Estimated by a model fitted to DFT

surrogate r2SCAN+rVV10 gives Imm2 Cu2GeTe3(010) on P63/mmc SrAgP(10-14) (remark: this method failed a lab check: work of separation) a work of separation W_sep of 1.25 J/m².

surrogate r2SCAN+rVV10 predicts that Fm-3m BaF2(110) on C2/m Zn2V2O7(021) has a work of separation W_sep of 0.18 J/m².